Estimates, from a fitted model

# ML-estimated Debye temperature θ_D [kelvins]
GdSiAu = 260
CaSr3Sn2 = 210
HoCo3.2Al1.8 = 420
Zr0.8Ta0.2C = 670
hexagonal Sc5Fe19As12 (P-62m, hexagonal) = 350
Ge2Ag = 250
SmCoGe2 = 320
ZnBiCuTe3 = 170
BaRu2Sb2 = 240
Nb20.4Sn0.08Ge3.82Ru5.7 = 410
Al1.98Fe0.02O3 = 990
Hf0.1Zr0.9B2 = 880
CrSb3 = 250
HfPTiVZr = 330
Nd9Sb5O5 = 240
Sr3TaIn12B2Ir2 = 220
cubic Zr4O2Ge (Fd-3m, cubic) = 370
InOs4As12 = 350
AlZrGe = 420
Na3Zn2AsO6 = 370
LuLi4Dy = 200
ScNiIn2 = 300
Ba3ZnPtO6 = 320
hexagonal Ca3Ag8Sn4 (P63mc, hexagonal) = 190